Surrogate-model predictions for known or invented materials (not simulated directly).

Calculations on In₀.₃₁₂₅Al₀.₆₈₇₅As₀.₃₇₅Sb₀.₆₂₅/Al₀.₇₅In₀.₂₅Sb, strained to GaSb (110) with ML-HSE06 with spin–orbit coupling (remark: this method failed a lab check) yield a VBM of the first layer relative to the second layer of -0.3 eV.
With ML-HSE06 with spin–orbit coupling, we obtain for AlAs/Al₀.₈₇₅In₀.₁₂₅P, strained to GaAs₀.₁₈₇₅P₀.₈₁₂₅ (001) (remark: this method failed a lab check) a CBM of the second layer relative to the first layer of -0.1 eV.
Calculations on amorphous Te₀.₇W₀.₃OxNy (N/(N+O) = 0.5) with ML-DFT-r2SCAN (remark: a learned potential made the glass) yield a static relative permittivity of 22.
Calculations on the Tb_Cd defect in Cu₂CdSiTe₂S₂ (Fmm2, #42) with ML-DFT-HSE06 (remark: further charges may be stable; 4f levels left out) yield a (+/0) thermodynamic transition level above the valence band edge of 1.1 eV.
Calculations on the S_O defect in Li₆Ti₂O₇ (C2/c, #15) with ML-DFT-HSE06 (remark: further charges may be stable) yield a (+/0) thermodynamic transition level above the valence band edge of 1.3 eV.
With ML-r2SCAN+D4, we obtain for KNa₂Ga₁₂Fe₃O₂₄ (Pm, #6) an E_f of -2.0 eV atom⁻¹.
With ML-DFT-r2SCAN, we obtain for the (100) surface of Sr2RhIr2 (Immm) a surface energy per unit area of 1.2 J m⁻².
Calculations on C₄H₁₀CaN₂O₅ (P-1, #2) with ML-DFT-r2SCAN yield a static εr of 4.9.